Machine-learning estimates, not calculations

Task: estimate the surrogate r²SCAN+rVV10 result for hexagonal Co (0001) on an orthorhombic CoB (210) substrate.
Answer: interfacial work of separation 4.27 J/m^2

Q: What does surrogate r²SCAN+rVV10 give for cubic RuAl (100) on a rhombohedral Zr3O (0001) substrate?
A: The interfacial work of separation is 6.12 J/m^2.

Task: estimate the surrogate r²SCAN+rVV10 result for a Re (0001) coating on BaO-terminated BaTiO3 (001) (remark: this method failed a lab check: a work of adhesion's change between two substrates).
Answer: interfacial work of separation 0.77 J/m^2

Task: estimate the surrogate r²SCAN+rVV10 result for orthorhombic Cr3C (010) on a cubic Ag (111) substrate.
Answer: interfacial work of separation 3.38 J/m^2